Estimates from a network trained on simulations for materials that may not exist (not first-principles results):

1. rhombohedral Sr4YBi2AlO12 (space group R-3): ML-HSE06 estimated band gap 3.24 eV
2. V<sub>2</sub>PS<sub>10</sub> (space group #13): ML-DD-r²SCANH with spin-orbit coupling estimated band gap 2.56 eV